Al<sub>0.43</sub>Ta<sub>0.33</sub>Si<sub>0.24</sub>O<sub>1.95</sub> glass | ML-r2SCAN+rVV10 (remark: a learned potential made the glass) | formation energy E<sub>f</sub> -3.05 eV per atom
Sn<sub>0.48</sub>Ga<sub>0.32</sub>Si<sub>0.2</sub>O<sub>1.84</sub> glass | ML-r2SCAN+rVV10 (remark: a learned potential made the glass) | formation energy E<sub>f</sub> -2.03 eV per atom
amorphous Y40Si38Hf22 oxynitride with 15% N | ML-r2SCAN+rVV10 (remark: a learned potential made the glass) | formation energy E<sub>f</sub> -3.20 eV per atom
Si<sub>0.64</sub>Ge<sub>0.2</sub>Pb<sub>0.16</sub>O<sub>1.84</sub> glass | ML-r2SCAN+rVV10 (remark: a learned potential made the glass) | formation energy E<sub>f</sub> -2.55 eV per atom
As<sub>40</sub>Ga<sub>13</sub>Se<sub>47</sub> glass | ML-r2SCAN+rVV10 (remark: a learned potential made the glass) | formation energy E<sub>f</sub> -0.18 eV per atom
amorphous As20Sb36O44 | ML-r2SCAN+rVV10 (remark: a learned potential made the glass) | formation energy E<sub>f</sub> -0.82 eV per atom
amorphous Ca42Al37Si21 oxynitride with 25% N | ML-r2SCAN+rVV10 (remark: a learned potential made the glass) | formation energy E<sub>f</sub> -2.75 eV per atom
amorphous Ge26Te49Se25 | ML-r2SCAN+rVV10 (remark: a learned potential made the glass) | formation energy E<sub>f</sub> -0.03 eV per atom
S<sub>74</sub>Si<sub>26</sub> glass | ML-r2SCAN+rVV10 (remark: a learned potential made the glass) | formation energy E<sub>f</sub> -0.50 eV per atom
amorphous Co91Y9 | ML-r2SCAN meta-GGA (remark: a learned potential made the glass) | formation energy E<sub>f</sub> 0.05 eV per atom
non-crystalline Ni<sub>61</sub>P<sub>39</sub> | ML-r2SCAN meta-GGA (remark: a learned potential made the glass) | formation energy E<sub>f</sub> -0.38 eV per atom
Zr<sub>0.56</sub>Si<sub>0.44</sub>O<sub>2</sub> glass | ML-r2SCAN+rVV10 (remark: a learned potential made the glass) | formation energy E<sub>f</sub> -3.32 eV per atom
Si<sub>0.65</sub>Mg<sub>0.24</sub>Y<sub>0.11</sub>O<sub>1.705</sub> glass | ML-r2SCAN+rVV10 (remark: a learned potential made the glass) | formation energy E<sub>f</sub> -3.07 eV per atom
Sn<sub>0.33</sub>Zn<sub>0.29</sub>In<sub>0.23</sub>Ga<sub>0.15</sub>O<sub>1.52</sub> glass | ML-r2SCAN+rVV10 (remark: a learned potential made the glass) | formation energy E<sub>f</sub> -1.76 eV per atom
Hf<sub>0.92</sub>Al<sub>0.08</sub>O<sub>1.96</sub> glass | ML-r2SCAN+rVV10 (remark: a learned potential made the glass) | formation energy E<sub>f</sub> -3.70 eV per atom
C<sub>85</sub>H<sub>3</sub>Mo<sub>12</sub> glass (density 2.901 g/cm³) | ML-r2SCAN+rVV10 (remark: a learned potential made the glass) | formation energy E<sub>f</sub> 0.55 eV per atom
N<sub>8</sub>Sb<sub>9</sub>Zr<sub>83</sub> glass | ML-r2SCAN meta-GGA (remark: a learned potential made the glass) | formation energy E<sub>f</sub> -0.36 eV per atom
amorphous N74C26 at 1.911 g/cm³ | ML-r2SCAN+rVV10 (remark: a learned potential made the glass) | formation energy E<sub>f</sub> 0.03 eV per atom
Zr<sub>0.72</sub>Ta<sub>0.2</sub>Ti<sub>0.08</sub>O<sub>2.1</sub> glass | ML-r2SCAN+rVV10 (remark: a learned potential made the glass) | formation energy E<sub>f</sub> -3.50 eV per atom
Si<sub>0.53</sub>Li<sub>0.22</sub>Ti<sub>0.13</sub>Ca<sub>0.12</sub>O<sub>1.55</sub> glass | ML-r2SCAN+rVV10 (remark: a learned potential made the glass) | formation energy E<sub>f</sub> -3.01 eV per atom
Ge<sub>56</sub>Te<sub>44</sub> glass | ML-r2SCAN+rVV10 (remark: a learned potential made the glass) | formation energy E<sub>f</sub> 0.10 eV per atom
Ge<sub>14</sub>Se<sub>38</sub>Si<sub>20</sub>Te<sub>28</sub> glass | ML-r2SCAN+rVV10 (remark: a learned potential made the glass) | formation energy E<sub>f</sub> -0.18 eV per atom
Ge<sub>17</sub>Sb<sub>12</sub>Se<sub>43</sub>Te<sub>28</sub> glass | ML-r2SCAN+rVV10 (remark: a learned potential made the glass) | formation energy E<sub>f</sub> -0.10 eV per atom
Si<sub>26</sub>Te<sub>21</sub>Y<sub>53</sub> glass | ML-r2SCAN+rVV10 (remark: a learned potential made the glass) | formation energy E<sub>f</sub> -0.88 eV per atom